{"formula": "interface of Ga₀.₈₇₅In₀.₁₂₅As with In₀.₅₆₂₅Al₀.₁₂₅Ga₀.₃₁₂₅P, pseudomorphic on Al₀.₉₃₇₅Ga₀.₀₆₂₅As(001)", "xc": "ML-HSE06 + spin-orbit coupling", "remark": "this method failed a lab check", "conduction band offset E_c(In₀.₅₆₂₅Al₀.₁₂₅Ga₀.₃₁₂₅P) − E_c(In₀.₁₂₅Ga₀.₈₇₅As) [eV]": 0.3}